Estimates, from a fitted model

Columns: ML-estimated band gap [eV]; ML-estimated formation enthalpy [eV per atom]
Nd₁.₈Eu₀.₂O₃ 4.0 -3.7
CdPbSeF 1.5 -1.2
K6PS5Br 3.3 -1.4
CaK₃Al₄O₁₂ 5.5 -2.6
RbCdCl2.91Br0.09 5.1 -1.8
Sr₁.₈Ba₀.₂V₂O₇ 3.0 -2.9
Sr₀.₉₄LiMg₀.₀₆F₃ 10.9 -3.8
Rh₂O₂.₈₅S₀.₁₅ 1.4 -0.9
K₂V₂S₃O₁₂ 2.4 -2.0
Cu₁.₉₉Cd₁.₀₃Ge₀.₉₉Se₃.₆S₀.₄ 1.4 -0.41
GaC₀.₀₁N₀.₉₉ 3.3 -0.73
TiCuO₂ 1.8 -2.3
Ba2PrTaO6 4.3 -3.4
Al₀.₉₈Ga₀.₀₂As₀.₅₃₃Sb₀.₄₆₇ (F-43m, no. 216) 1.7 -0.41
SiPO₃F (P2₁/c, no. 14) 7.1 -2.7
B₀.₄Bi₃.₆Cl₃IO₄ 2.2 -1.3